crystal  space group  method  elastic stiffness C11 [GPa]
V₄CrIr  Cmmm  ML-DFT (r2SCAN)  381
Ca₄Mo₃Ga  Pmm2  ML-DFT (r2SCAN)  87